Surrogate-model predictions for possibly hypothetical materials (not calculations):

With ML-r2SCAN, we obtain for Hf2Ni2Zn3 in C2/m a Debye characteristic temperature of 332 K. With ML-r2SCAN, we obtain for Mg6Ir2Au in P-3m1 a Debye characteristic temperature of 254 K. With ML-r²SCAN+rVV10, we obtain for AgTeSe in P3m1 a Debye characteristic temperature of 170 K. Calculations on TiRuPtCu in Pmmm with ML-r2SCAN yield a Debye characteristic temperature of 393 K. With ML-r2SCAN, we obtain for Ir6RuSb2 in P-62m a Debye characteristic temperature of 298 K. Calculations on Sr2CoB6O12 in R-3 with ML-r²SCAN+U yield a Debye characteristic temperature of 494 K. Calculations on LaCu3Te2 in C2/m with ML-r2SCAN yield a Debye characteristic temperature of 205 K. With ML-r2SCAN, we obtain for AlFe4Ge3Se3 in Pnma a Debye characteristic temperature of 392 K. With ML-r2SCAN, we obtain for Sr8Mn12Al3InIr16 in P-4m2 a Debye characteristic temperature of 265 K. Calculations on In3AlPt in P21/m with ML-r²SCAN+rVV10 yield a Debye characteristic temperature of 183 K. With ML-r²SCAN+U, we obtain for BaIr2O4 in Pnma a Debye characteristic temperature of 353 K. Calculations on Na4MgZn3As4 in P21 with ML-r2SCAN yield a Debye characteristic temperature of 308 K.